None of the values below was calculated or measured; each is a machine-learned estimate of what the named method would yield. Some random noise has been added.

Entry for substitutional Al on the Si site at the interface that SiGe(110) forms with VGe2 (remark: an idealized interface): ML-predicted r2SCAN segregation energy (minimum dopant energy over interface sites minus its energy within the semiconductor) = -0.9 eV.
The entry for S at an interstitial site at the plane of contact between Yb3Ge5 (AlB2 type with ordered vacancies) and SiGe(001) (remark: an idealized interface) records the ML-predicted r2SCAN segregation energy (final minus initial energy as the dopant leaves the semiconductor interior for the best interface site) as -5.4 eV.
The short answer is that the ML-predicted r2SCAN segregation energy (best interface site versus semiconductor bulk, negative values favour pile-up) for the Ga_Si substitutional defect at the junction of Lu (hcp) and Si(110) (remark: an idealized interface) is -0.80 eV.
ML-predicted r2SCAN | Mg on the Si sublattice at the Ca5Ge3/Si(001) interface (remark: an idealized interface) | segregation energy (final minus initial energy as the dopant leaves the semiconductor interior for the best interface site) | -2.4 eV
ML-predicted r2SCAN puts the solute segregation energy (energy with the dopant at its preferred interface site less that with it in the semiconductor) for the N-on-Si substitution at the junction of Hf5Ge3 and Si(111) (remark: an idealized interface) at about -3.73 eV.
Estimated dopant segregation energy for Al on Si(110) with an extra Au atom between lattice sites at the interface (remark: an idealized interface) (ML-predicted r2SCAN): -3.7 eV.
This section concerns an interstitial Cr atom located at the Ge(001)/Zn boundary (remark: an idealized interface), whose energy of segregation (dopant at the optimal interface site minus dopant in the semiconductor) in ML-predicted r2SCAN is about -1.8 eV.
Note on interstitial Al at the buried interface of Zr5Ge3-covered Si(111) (remark: an idealized interface): best-site segregation energy with ML-predicted r2SCAN is -2.9 eV.
